{"compound": "TaS2/single-layer MoSe2 junction", "method": "ML-r2SCAN+rVV10 with HSE06 band edges", "remark": "this method failed a lab check", "electron barrier height [eV]": 1.77}
{"compound": "Mn3ReOs2N", "space_group": "No. 227", "system": "(311)-oriented surface", "method": "ML-r2SCAN meta-GGA", "surface energy [J/m^2]": 2.46}
{"compound": "Ag(111) on a C40-structured TaSi2(11−21) substrate", "method": "ML-r2SCAN+rVV10", "remark": "this method failed a lab check", "work of interfacial separation per unit area [J/m^2]": 2.23}
{"compound": "amorphous Si55Ir45 oxynitride with 25% N", "method": "ML-r2SCAN with HSE06's shift", "remark": "a learned potential made the glass; this method failed a lab check", "predicted optical band gap Eg from the Tauc plot [eV]": 3.67}
{"compound": "Tl2Hf2TeS4", "space_group": "No. 15", "method": "ML-r2SCAN+rVV10", "rigidity modulus [GPa]": 21.6}
{"compound": "ClMgB14", "space_group": "No. 74", "system": "T = 300 K", "method": "ML-r2SCAN meta-GGA", "phonon thermal conductivity of the isotopically pure crystal [W/(m K)]": 14.9}
{"compound": "Ca3Fe2O6", "space_group": "No. 161", "system": "neutral vacant O site (Va_O), oxygen chemical potential at its upper limit", "method": "ML-r2SCAN meta-GGA", "defect formation energy [eV]": 4.23}
{"compound": "CaGd5CuRu2", "space_group": "No. 55", "system": "Ca–Cu antisite pair, charge: 0", "method": "ML-r2SCAN meta-GGA", "energy required to interchange two atoms on nearby lattice sites [eV]": 1.47}
{"compound": "TaNbB", "space_group": "No. 63", "system": "(010)-oriented surface", "method": "ML-r2SCAN meta-GGA", "WF [eV]": 3.96}
{"compound": "Cu15Si4(100) (I-43d) on CuInO2(01-12) (R-3m)", "method": "ML-r2SCAN+rVV10 with HSE06 band edges", "remark": "this method failed a lab check", "electron barrier height [eV]": 0.35}
{"compound": "Au4BiSb3", "space_group": "No. 221", "system": "(111)-oriented surface", "method": "ML-r2SCAN meta-GGA", "surface energy [J/m^2]": 0.50}
{"compound": "amorphous Ge47Te14Se39 (at.%)", "method": "ML-r2SCAN+rVV10", "remark": "a learned potential made the glass", "Young's modulus E [GPa]": 27.5}